Estimates for ideal, clean interfaces

Au (100) covered by YB4 (110) by ML-estimated r2SCAN+rVV10 -> ideal work of separation 3.1 J/m²
LuIr2 (100) covered by Bi2Ru2O7 (100) by ML-estimated r2SCAN+rVV10 -> ideal work of separation 4.44 J/m²
Ba3Nb2O8 (01-12) covered by Y2BiO2 (001) by ML-estimated r2SCAN+rVV10 (remark: this method failed a lab check: work of separation) -> ideal work of separation 1.08 J/m²
orthorhombic BiVO4 (010) covered by TbHg (110) by ML-estimated r2SCAN+rVV10 (remark: this method failed a lab check: work of separation) -> ideal work of separation 2.16 J/m²
MgSiAs2 (001) covered by MnPt (001) by ML-estimated r2SCAN+rVV10 (remark: this method failed a lab check: work of separation) -> ideal work of separation 2.37 J/m²
NiGe (101) covered by Bi3Se4 (0001) by ML-estimated r2SCAN+rVV10 -> ideal work of separation 1.43 J/m²
TlCl (100) covered by ScSe (100) by ML-estimated r2SCAN+rVV10 (remark: this method failed a lab check: work of separation) -> ideal work of separation 0.34 J/m²
GeSe (100) covered by Hf3Si2 (100) by ML-estimated r2SCAN+rVV10 (remark: this method failed a lab check: work of separation) -> ideal work of separation 2.49 J/m²
RuAl(110) on TaB(101) (CrB structure) by ML-estimated r2SCAN+rVV10 (remark: this method has passed no lab check, and failed one on pairs that react) -> ideal work of separation 4.1 J/m²
6H SiC (0001)B covered by GdSb (100) by ML-estimated r2SCAN+rVV10 (remark: this method failed a lab check: work of separation) -> ideal work of separation 2.44 J/m²
PtSn (10-10) covered by W2B (001) by ML-estimated r2SCAN+rVV10 -> ideal work of separation 3.18 J/m²
KCl (110) covered by TaB (010) by ML-estimated r2SCAN+rVV10 (remark: this method failed a lab check: work of separation) -> ideal work of separation 0.64 J/m²
Ca2SnO4 (010) covered by Sn (101) by ML-estimated r2SCAN+rVV10 (remark: this method failed a lab check: work of separation) -> ideal work of separation 1.26 J/m²
wurtzite CuI (11-20) covered by cubic C (110) by ML-estimated r2SCAN+rVV10 -> ideal work of separation 1.24 J/m²
P-6m2 WC(11-20) on Fm-3m K2Te(110) by ML-estimated r2SCAN+rVV10 (remark: this method failed a lab check: work of separation) -> ideal work of separation 1.14 J/m²
R-3m TlBiTe2(0001) on P-3m1 Nd2O2Se(0001) by ML-estimated r2SCAN+rVV10 -> ideal work of separation 0.29 J/m²
Ba4Ta2O9 (10-10) covered by BaPbO3 (100) by ML-estimated r2SCAN+rVV10 -> ideal work of separation 0.67 J/m²
monoclinic Al2O3 (100) covered by KTaO3 (110) by ML-estimated r2SCAN+rVV10 -> ideal work of separation 0.9 J/m²
hexagonal CdSe (11-20) covered by LaRu2 (110) by ML-estimated r2SCAN+rVV10 (remark: this method failed a lab check: work of separation) -> ideal work of separation 1.75 J/m²
La (001)/ZrN (001) by ML-estimated r2SCAN+rVV10 (remark: this method has passed no lab check, and failed one on pairs that react) -> ideal work of separation 1.87 J/m²
Sb (0001)/Sn-terminated Ti2SnC (0001) by ML-estimated r2SCAN+rVV10 (remark: this method has passed no lab check, and failed one on pairs that react) -> ideal work of separation 0.63 J/m²
PrB6 (111) covered by Pt2Si (100) by ML-estimated r2SCAN+rVV10 -> ideal work of separation 2.06 J/m²
Cr3C (010) covered by TiRe (100) by ML-estimated r2SCAN+rVV10 -> ideal work of separation 6.64 J/m²
I4/mmm NbPd3(001) on Cmce BaB2Se6(001) by ML-estimated r2SCAN+rVV10 (remark: this method failed a lab check: work of separation) -> ideal work of separation 2.31 J/m²
BaSiN2 (010) covered by hexagonal NbN (10-11) by ML-estimated r2SCAN+rVV10 (remark: this method failed a lab check: work of separation) -> ideal work of separation 0.53 J/m²
AlB2-type YSi2 (10-10) covered by Fe (110) by ML-estimated r2SCAN+rVV10 -> ideal work of separation 3.43 J/m²
MoSe2 (0001) covered by Ni3S2 (10-11) by ML-estimated r2SCAN+rVV10 (remark: this method failed a lab check: work of separation) -> ideal work of separation 0.48 J/m²
La2Sn2O7 (100) covered by NaMgF3 (010) by ML-estimated r2SCAN+rVV10 -> ideal work of separation 0.89 J/m²
MgS (100) covered by Ni3Sn4 (100) by ML-estimated r2SCAN+rVV10 (remark: this method failed a lab check: work of separation) -> ideal work of separation 1.09 J/m²
Ag2SO4 (011) covered by SrSnO3 (001) by ML-estimated r2SCAN+rVV10 -> ideal work of separation 1.33 J/m²
TiN(001) on WO3(−101) (monoclinic tungsten trioxide structure) by ML-estimated r2SCAN+rVV10 (remark: this method failed a lab check: a work of adhesion's change between two substrates) -> ideal work of separation 1.38 J/m²
ZnAs2 (100) covered by perovskite CaSnO3 (010) by ML-estimated r2SCAN+rVV10 -> ideal work of separation 1 J/m²